Formula; Space group; Method; ion-clamped dielectric constant
Fr₂Mg₃ZnSiTe₂F₁₂; Cm; ML-r2SCAN; 2.87